Surrogate-model predictions

We ran ML-HSE06 on a potassium atom at an interstitial site paired with interstitial sodium in 4H-SiC (P63mc) and found that its binding energy at E_F = the conduction band's bottom is 0.01 eV.

When Al on In's site next to C on In's site in cubic In2O3 is calculated with estimated HSE06, the binding energy evaluated at the conduction band's bottom is 0.4 eV.

When a Ba_Ti substitution paired with an In_Sr substitution in tetragonal SrTiO3 is calculated with ML-HSE06, the equilibrium binding energy at the host's own trapped hole's level is 0.51 eV.

When a nearest-neighbor pair of a Cu_i interstitial and a Mg_Ti substitution in anatase (TiO2) is calculated with surrogate HSE06, the equilibrium binding energy at mid-gap is 0.72 eV.

We ran ML-estimated HSE06 on the first-neighbour pair formed by F on the O sublattice and an interstitial Cr atom in monoclinic HfO2 and found that its complex binding energy with E_F at the conduction band's bottom is 0.85 eV.

When In substituting for Ga as a nearest neighbour of the Mn_i defect in zinc-blende GaP (F-43m) is calculated with estimated HSE06, the binding energy of the neutral pair is 0.1 eV.

We ran surrogate HSE06 on the Mg_Y substitutional defect and an interstitial O atom on neighbouring sites in cubic Y2O3 (Ia-3) and found that its reaction energy gain for Mg_Y(-1) + O_i(-2) → Mg_Y–O_i(-3) is -0.43 eV.

We ran ML-estimated HSE06 on the Ba_Zr-Cu_Zr complex in Hf0.5Zr0.5O2 in hafnia's polar orthorhombic form, with Hf and Zr in alternate (001) planes and found that its binding energy (positive if they attract) (between neutral defects) is 1.63 eV.

When Te on N's site next to interstitial H in wurtzite AlN is calculated with ML-HSE06, the binding energy (positive if they attract) (between neutral defects) is 3.98 eV.

When a nearest-neighbor pair of substitutional Si on the Ca sublattice and Re substituting for Ca in fluorite CaF2 is calculated with ML-estimated HSE06, the binding energy of the complex formed via Re_Ca(-1) + Si_Ca(-2) → Re_Ca–Si_Ca(-3) is 1.37 eV.

When C on Al's site next to Cu on Al's site in alpha-Al2O3 (R-3c) is calculated with ML-estimated HSE06, the binding energy (positive if they attract) (Fermi level at mid-gap) is 1.89 eV.

We ran ML-predicted HSE06 on a nearest-neighbor pair of Fe on the Si site and C replacing a Si atom in α-quartz SiO2 and found that its neutral complex dissociation energy is 0.69 eV.

We ran ML-estimated HSE06 on Au occupying one Si site next to Sn on the Si sublattice in diamond cubic Si (Fd-3m) and found that its binding energy (positive if they attract) (Au_Si(+1) + Sn_Si(0) → Au_Si–Sn_Si(+1)) is 0.29 eV.

We ran ML-estimated HSE06 on the Se_S substitutional defect and Na on the W sublattice side by side in 2H-WS2 (P63/mmc) and found that its equilibrium binding energy at the valence band's top is 0.27 eV.

When a nearest-neighbor pair of a Zn atom at an interstitial site and substitutional Ga on the Zn sublattice in wurtzite ZnO is calculated with ML-estimated HSE06, the binding energy (positive if they attract) (between neutral defects) is -0.55 eV.

When Cu on Ga's site next to Mg on Ga's site in beta-Ga2O3 (C2/m) is calculated with surrogate HSE06, the complex binding energy for total charge -3 is -0.74 eV.

We ran surrogate HSE06 on a vacant O site next to a Mn_i interstitial in litharge-type SnO and found that its E_B (neutral) is 0.95 eV.

When the nearest-neighbour configuration of the O_i defect and Li substituting for Ge in diamond-cubic Ge (Fd-3m) is calculated with ML-HSE06, the binding energy with pair and constituents neutral is 1.18 eV.

When a nearest-neighbor pair of N replacing a Se atom and F substituting for Se in 2H-WSe2 (P63/mmc) is calculated with surrogate HSE06, the reaction energy gain for F_Se(0) + N_Se(-1) → F_Se–N_Se(-1) is 0.39 eV.

When the first-neighbour pair formed by the Te_C substitutional defect and the Mg-on-C substitution in diamond (C) is calculated with ML-estimated HSE06, the binding energy associated with Mg_C(0) + Te_C(+2) → Mg_C–Te_C(+2) is 4.25 eV.

When Fe substituting for Ge next to Si on the Ge site in argutite (GeO2) is calculated with ML-estimated HSE06, the binding energy for E_F pinned at the conduction band's bottom is 0.1 eV.

When gallium on the indium site next to a missing indium atom in zinc-blende InP is calculated with ML-HSE06, the binding energy of the pair in charge state -1 is 0.12 eV.

When Mg on Ga's site next to interstitial H in wurtzite GaN is calculated with ML-estimated HSE06, the binding energy (attraction positive) for Mg_Ga(-1) + H_i(+1) → Mg_Ga–H_i(0) is 1.12 eV.

When a complex of substitutional Hf on the Mo sublattice and a N_S substitution in 2H-MoS2 is calculated with ML-HSE06, the binding energy associated with Hf_Mo(-1) + N_S(-1) → Hf_Mo–N_S(-2) is -0.01 eV.